Estimated by a model fitted to DFT

## NiSb2(101) (Pnnm) on SrNiF6(11-20) (R-3m)
ML-predicted r2SCAN+rVV10 results
remark: this method failed a lab check: work of separation
work of separation: 1.43 J m⁻²

## Cu2ZnSiTe4(001) (I-42m) on Ca4Al6O13(100) (I-43m)
ML-predicted r2SCAN+rVV10 results
work of separation: 0.56 J m⁻²

## Pnnm CrB4(101) on P63/mmc Nb4AlC3(0001)
ML-predicted r2SCAN+rVV10 results
work of separation: 4.99 J m⁻²

## AlSb(100) (F-43m) on PtAs2(100) (Pa-3)
ML-predicted r2SCAN+rVV10 results
work of separation: 1.52 J m⁻²